Task: estimate the ML-r2SCAN meta-GGA result for KTc4O8 (C2/m).
Answer: G 52 GPa

Q: What does ML-r2SCAN+U give for Y4Al3In2SiNO14 (P-4)?
A: The enthalpy of formation is -3.16 eV per atom.

Task: estimate the ML-r2SCAN meta-GGA result for Zr3Sc3Ga2N8 (Cmmm).
Answer: enthalpy of formation -1.61 eV per atom

Task: estimate the ML-r2SCAN meta-GGA result for amorphous Si58Sc22Y13Ti7 oxide (remark: a learned potential made the glass).
Answer: estimated electronic band gap taking tail states into account 3.62 eV